Estimates, from a fitted model

For each compound: ML-estimated Young's modulus [GPa]; ML-estimated melting point [K]
Cs3Sc5Ga2S6O30 is 86 1427
LaMnSb is 79 1642
Fe3.94Ge0.06N0.95 is 106 1317
B3In is 189 1534
Hf0.61Nb0.39B2 (P6/mmm, #191) is 554 3487
Ca7Fe6 is 38.7 995
Ti0.92Pt0.08C0.98 is 439 2933
Pt0.93Rh0.07 is 172 1862